- Ti$_3$VCrPC$_4$ in P6$_3$mc: ML-r²SCAN imaginary dielectric function ε$_2$(633 nm) 20.5
- La$_2$Pt$_3$Al$_4$In$_2$ in Cmmm: ML-r²SCAN imaginary dielectric function ε$_2$(633 nm) 13.7
- Ti$_6$PtSe$_2$ in P-62m: ML-r²SCAN imaginary dielectric function ε$_2$(633 nm) 25.7
- Rh$_6$AuSn$_2$ in Fmmm: ML-r²SCAN imaginary dielectric function ε$_2$(633 nm) 25.2
- Ti$_5$CrGa$_2$ in P-4m2: ML-r²SCAN imaginary dielectric function ε$_2$(633 nm) 22.7
- Rh2SbTe in P-6m2: ML-r²SCAN imaginary dielectric function ε$_2$(633 nm) 14.0
- VWNiRh in Pmmm: ML-r²SCAN imaginary dielectric function ε$_2$(633 nm) 38.0
- CrRh5Zn4 in P4/mmm: ML-r²SCAN imaginary dielectric function ε$_2$(633 nm) 20.7
- Ca9Sn10Pd6Au5 in P-3m1: ML-r²SCAN imaginary dielectric function ε$_2$(633 nm) 13.1
- Ti$_4$NbC$_4$ in I4/m: ML-r²SCAN imaginary dielectric function ε$_2$(633 nm) 18.9
- SrY$_5$Bi$_6$ in C2/m: ML-r2SCAN+rVV10 imaginary dielectric function ε$_2$(633 nm) 10.0
- Ca$_2$TiCo$_2$ in Immm: ML-r²SCAN imaginary dielectric function ε$_2$(633 nm) 20.5
- BaCaGa in P4/nmm: ML-r²SCAN imaginary dielectric function ε$_2$(633 nm) 14.9
- Sr3Al3Ga4CuPd6 in Cm: ML-r²SCAN imaginary dielectric function ε$_2$(633 nm) 11.6
- Pb$_2$Zn$_{11}$ in Pm-3: ML-r²SCAN imaginary dielectric function ε$_2$(633 nm) 41.3
- Na2PaUSe4 in P2/m: ML-r2SCAN+rVV10 imaginary dielectric function ε$_2$(633 nm) 1.7
- Ba$_2$IrPt$_3$Sn$_4$ in P-4m2: ML-r²SCAN imaginary dielectric function ε$_2$(633 nm) 14.2
- Sr$_3$RuAl$_3$La$_2$ in P-62m: ML-r²SCAN imaginary dielectric function ε$_2$(633 nm) 17.0
- ZnCu$_8$P$_4$ in I4/m: ML-r²SCAN imaginary dielectric function ε$_2$(633 nm) 14.6
- Ca$_3$Ga$_5$ in Cmcm: ML-r²SCAN imaginary dielectric function ε$_2$(633 nm) 28.7
- LaPt2Al2 in I4/mmm: ML-r²SCAN imaginary dielectric function ε$_2$(633 nm) 10.8
- La$_2$ZnAl$_3$ in Fmmm: ML-r²SCAN imaginary dielectric function ε$_2$(633 nm) 18.3
- LaIn$_6$Ni$_2$Ag$_2$Ir$_2$ in P31m: ML-r²SCAN imaginary dielectric function ε$_2$(633 nm) 16.5
- TcRh$_5$ in Cmmm: ML-r²SCAN imaginary dielectric function ε$_2$(633 nm) 42.4